# Approximate values from a learned model for materials that may not exist (not calculations)

| compound | space group | method | predicted VBM–CBM gap [eV] |
|---|---|---|---|
| Na2Sr3PaSe6 | C2/m | ML-r2SCAN+rVV10 | 0.9 |